Q: What does ML-r²SCAN+rVV10 give for amorphous 43.9K2O·56.1SiO2 (remark: a learned potential made the glass)?
A: The mass per unit volume is 2.57 g/cm³.

Q: What does ML-r²SCAN+rVV10 give for amorphous 77.6SnO2·9.3Nb2O5·13.1GeO2 (remark: a learned potential made the glass)?
A: The mass per unit volume is 5.95 g/cm³.